A fitted model's guesses for possibly hypothetical materials (not calculations)

ML-DFT-r2SCAN run on BCeO5Sm in P321 finished: bulk modulus = 162 GPa